# Approximate values from a learned model for possibly hypothetical materials (not first-principles results)

With ML-r2SCAN+rVV10, we obtain for FeHfO3 (Pmma) (at 300 K) a frequency below which phonons contribute 50% of κ_L of 58 cm⁻¹.

With ML-r²SCAN, we obtain for La6TlGaO12 (P21/m, no. 11) (at a temperature of 300 K) a frequency below which phonons contribute 50% of κ_L of 42 cm⁻¹.

Calculations on Mg5Pt2O8F2 (P21/c, no. 14) (at a temperature of 300 K) with ML-r²SCAN yield a frequency below which phonons contribute 50% of κ_L of 75 cm⁻¹.

Calculations on UMnO3 (Pnma, no. 62) (at a temperature of 300 K) with ML-r2SCAN+U yield a frequency below which phonons contribute 50% of κ_L of 49 cm⁻¹.

Calculations on BaCaP4O8 (P-31m, no. 162) (at a temperature of 300 K) with ML-r2SCAN+U yield a frequency below which phonons contribute 50% of κ_L of 49 cm⁻¹.

With ML-r2SCAN+U+rVV10, we obtain for MgO2 (R-3m, no. 166) (at a temperature of 300 K) a frequency below which phonons contribute 50% of κ_L of 182 cm⁻¹.

Calculations on InAl3Sb4 (P-43m, no. 215) (at a temperature of 300 K) with ML-r2SCAN+rVV10 yield a frequency below which phonons contribute 50% of κ_L of 39 cm⁻¹.

Calculations on AgHgPb2Br7 (P-3m1, no. 164) (at a temperature of 300 K) with ML-r2SCAN+rVV10 yield a frequency below which phonons contribute 50% of κ_L of 19 cm⁻¹.

Calculations on Ba2CaGe3C6O18 (Immm, no. 71) (at a temperature of 300 K) with ML-r2SCAN+U yield a frequency below which phonons contribute 50% of κ_L of 42 cm⁻¹.

With ML-r2SCAN+rVV10, we obtain for Ag2CdSiS3Se (Cm, no. 8) (at a temperature of 300 K) a frequency below which phonons contribute 50% of κ_L of 24 cm⁻¹.

With ML-r2SCAN+rVV10, we obtain for Sr3SbAs (Pmmn, no. 59) (at a temperature of 300 K) a frequency below which phonons contribute 50% of κ_L of 51 cm⁻¹.

Calculations on SrAu2S4 (I41/a, no. 88) (at a temperature of 300 K) with ML-r²SCAN yield a frequency below which phonons contribute 50% of κ_L of 37 cm⁻¹.

Calculations on TlPHSe3 (C2/m, no. 12) (at a temperature of 300 K) with ML-r2SCAN+rVV10 yield a frequency below which phonons contribute 50% of κ_L of 26 cm⁻¹.

Calculations on Mg3CdON2 (P4/mmm) (at 300 K) with ML-r²SCAN yield a frequency below which phonons contribute 50% of κ_L of 75 cm⁻¹.

With ML-r2SCAN+rVV10, we obtain for Cs4Zn4SbAs3 (Cm, no. 8) (at a temperature of 300 K) a frequency below which phonons contribute 50% of κ_L of 29 cm⁻¹.

With ML-r²SCAN, we obtain for Fe7Ge3S13 (Cc, no. 9) (at a temperature of 300 K) a frequency below which phonons contribute 50% of κ_L of 38 cm⁻¹.

With ML-r2SCAN+rVV10, we obtain for Ba2Cu3NiS4 (C2/m, no. 12) (at a temperature of 300 K) a frequency below which phonons contribute 50% of κ_L of 39 cm⁻¹.

With ML-r²SCAN, we obtain for BaBiAsS6 (P312) (at 300 K) a frequency below which phonons contribute 50% of κ_L of 31 cm⁻¹.

Calculations on RbSc(SeO4)2 (R-3, no. 148) (at a temperature of 300 K) with ML-r²SCAN yield a frequency below which phonons contribute 50% of κ_L of 50 cm⁻¹.

Calculations on TbDyV2O8 (I41/a, no. 88) (at a temperature of 300 K) with ML-r²SCAN yield a frequency below which phonons contribute 50% of κ_L of 61 cm⁻¹.

Calculations on Mg2CuO3 (C2/m, no. 12) (at a temperature of 300 K) with ML-r2SCAN+U yield a frequency below which phonons contribute 50% of κ_L of 92 cm⁻¹.

With ML-r2SCAN+rVV10, we obtain for MgAu2I8 (C2/m) (at 300 K) a frequency below which phonons contribute 50% of κ_L of 21 cm⁻¹.

With ML-r²SCAN, we obtain for Zn3Hf2O7 (Cmc21, no. 36) (at a temperature of 300 K) a frequency below which phonons contribute 50% of κ_L of 49 cm⁻¹.

With ML-r²SCAN, we obtain for RbZn4(BO3)3 (P2/c) (at 300 K) a frequency below which phonons contribute 50% of κ_L of 41 cm⁻¹.